Estimates for ideal, clean interfaces

## I4/m Hf5Te4(110) on Pnma PbCl2(001)
estimated r²SCAN+rVV10 results
remark: this method failed a lab check: work of separation
work of separation (WoS): 0.6 J m⁻²

## Ge(110) grown on SrSnO$_3$(001)
estimated r²SCAN+rVV10 results
work of separation (WoS): 1.7 J m⁻²

## TiAl(101)/Nb-terminated Nb$_2$AlC(0001)
estimated r²SCAN+rVV10 results
remark: this method has passed no lab check, and failed one on pairs that react
interfacial cleavage energy: 4.4 J m⁻²

## ThGe(100) grown on CdZnTe$_2$(100) [zincblende (110)]
estimated r²SCAN+rVV10 results
remark: this method failed a lab check: work of separation
work of separation (WoS): 1 J m⁻²

## NbIr$_3$(100) grown on Na$_2$S(111)
estimated r²SCAN+rVV10 results
remark: this method failed a lab check: work of separation
work of separation (WoS): 0.8 J m⁻²

## P63/mcm Zr5Si3(0001) on Pm-3m AuZn(111)
estimated r²SCAN+rVV10 results
work of separation (WoS): 3.7 J m⁻²

## I4/mcm Zr2Si(211) on Pnma Co2Si(101)
estimated r²SCAN+rVV10 results
work of separation (WoS): 4.6 J m⁻²

## ScTe(10$\bar{1}$3) grown on Ru(10$\bar{1}$0)
estimated r²SCAN+rVV10 results
work of separation (WoS): 3.7 J m⁻²

## V$_2$C(010) grown on MgAu(110)
estimated r²SCAN+rVV10 results
work of separation (WoS): 2.7 J m⁻²

## TiAl(101) grown on TaGe$_2$(10$\bar{1}$1)
estimated r²SCAN+rVV10 results
work of separation (WoS): 3.1 J m⁻²

## cubic GeTe(111) grown on Gd$_2$Sn$_2$O$_7$(110)
estimated r²SCAN+rVV10 results
work of separation (WoS): 0.6 J m⁻²

## Pd(100) grown on SrSe(100)
estimated r²SCAN+rVV10 results
remark: this method failed a lab check: work of separation
work of separation (WoS): 1.5 J m⁻²

## Im-3m W(111) on P63/mmc WB2(0001)
estimated r²SCAN+rVV10 results
work of separation (WoS): 5.1 J m⁻²

## Fm-3m LaMg3(100) on P63mc Ru7B3(0001)
estimated r²SCAN+rVV10 results
work of separation (WoS): 3.7 J m⁻²

## Nb$_5$Te$_4$(110) grown on TbZn(100)
estimated r²SCAN+rVV10 results
work of separation (WoS): 1.9 J m⁻²

## Ti$_5$Si$_3$(0001) grown on HfMo$_2$(100)
estimated r²SCAN+rVV10 results
work of separation (WoS): 4.3 J m⁻²

## Ti$_2$InN(0001) grown on 1T'-MoTe$_2$(001)
estimated r²SCAN+rVV10 results
work of separation (WoS): 2.1 J m⁻²

## PbTi$_3$O$_7$(001) grown on cubic ZnS(110)
estimated r²SCAN+rVV10 results
work of separation (WoS): 0.5 J m⁻²

## Pb(100) grown on Nb$_4$N$_5$(001)
estimated r²SCAN+rVV10 results
work of separation (WoS): 0.9 J m⁻²

## Cu(001)/anatase-structured TiO$_2$(001)
estimated r²SCAN+rVV10 results
remark: this method failed a lab check: a work of adhesion's change between two substrates
interfacial cleavage energy: 1.1 J m⁻²

## P21/m Ta2Se3(10-1) on R-3m NaErS2(0001)
estimated r²SCAN+rVV10 results
remark: this method failed a lab check: work of separation
work of separation (WoS): 0.3 J m⁻²

## P42/nmc HfO2(100) on I4/mmm KrF2(101)
estimated r²SCAN+rVV10 results
work of separation (WoS): 1.1 J m⁻²

## Al(100) grown on PdCoO$_2$(01$\bar{1}$5)
estimated r²SCAN+rVV10 results
work of separation (WoS): 3.9 J m⁻²

## Au(111) grown on Sm$_2$O$_2$Te(101)
estimated r²SCAN+rVV10 results
remark: this method failed a lab check: work of separation
work of separation (WoS): 1 J m⁻²